{"compound": "Mg4Ru7Si6", "space_group": "Im-3m", "method": "ML-DFT (r2SCAN)", "reflectivity at 550 nm [%]": 47.1}
{"compound": "Ni3RhGe4", "space_group": "P21/m", "method": "ML-DFT (r2SCAN)", "reflectivity at 550 nm [%]": 52.1}